Estimates for ideal, clean interfaces

With ML-predicted r²SCAN+rVV10, we obtain for hexagonal Nb₂AlC(0001) on orthorhombic Al₄CO₄(110) (remark: this method failed a lab check: work of separation) a work of separation of 1.84 J/m². With ML-predicted r²SCAN+rVV10, we obtain for cubic FeRh(110) on monoclinic BiSe₂(100) (remark: this method failed a lab check: work of separation) a work of separation of 2.28 J/m². Calculations on Pm-3m FeNi3(111) on P63/mmc Re(0001) with ML-predicted r²SCAN+rVV10 yield a work of separation of 4.94 J/m². Calculations on tetragonal TiAl₃(101) on rock-salt InTe(110) with ML-predicted r²SCAN+rVV10 yield a work of separation of 1.79 J/m². Calculations on orthorhombic ScGe(001) on tetragonal MnIr(101) with ML-predicted r²SCAN+rVV10 yield a work of separation of 3.05 J/m². With ML-predicted r²SCAN+rVV10, we obtain for the CuAu(101)/LaGaO₃(100) interface (remark: this method failed a lab check: a work of adhesion's change between two substrates) a work of separation of 1.01 J/m². With ML-predicted r²SCAN+rVV10, we obtain for cubic Ir(100) on rhombohedral CaCN₂(01-12) (remark: this method failed a lab check: work of separation) a work of separation of 1.36 J/m². With ML-predicted r²SCAN+rVV10, we obtain for cubic FeNi₃(111) on hexagonal CuS(0001) a work of separation of 2.51 J/m².